Machine-learning estimates, not calculations

compound  method  remark  work of separation [J/m2]
cubic BaSnO3(100) deposited on rhombohedral RbLuS2(0001)  estimated r2SCAN+rVV10  -  0.6
hexagonal Zr(0001) deposited on orthorhombic SrBi2Ta2O9(100)  estimated r2SCAN+rVV10  this method failed a lab check: work of separation  4.67
I4/mmm MoSi2(001) on Pm-3m KMgF3(100)  estimated r2SCAN+rVV10  this method failed a lab check: work of separation  0.52
orthorhombic Pd3B(001) deposited on tetragonal CoPt(001)  estimated r2SCAN+rVV10  -  3.48
orthorhombic Ca3GeO(110) deposited on cubic K2PdCl6(111)  estimated r2SCAN+rVV10  -  2.23
Pna21 MgGeN2(010) on Pmc21 AlGaN2(100) [wurtzite (11-20)]  estimated r2SCAN+rVV10  -  4.64
bcc Mo(100) deposited on orthorhombic MgTi2O5(110)  estimated r2SCAN+rVV10  this method failed a lab check: work of separation  2.07
orthorhombic YSi(001) deposited on zinc-blende BeTe(110)  estimated r2SCAN+rVV10  this method failed a lab check: work of separation  0.78
orthorhombic FeAl6(100) deposited on pyrite-type RuTe2(110)  estimated r2SCAN+rVV10  this method failed a lab check: work of separation  1.92
Ce(001) coating on ZrC(001)  estimated r2SCAN+rVV10  this method has passed no lab check, and failed one on pairs that react  2.31
CsCl-type TmTl(111) deposited on tetragonal Ta2Si(112)  estimated r2SCAN+rVV10  -  3.15
orthorhombic Hf3AlN(001) deposited on hcp Lu(0001)  estimated r2SCAN+rVV10  -  3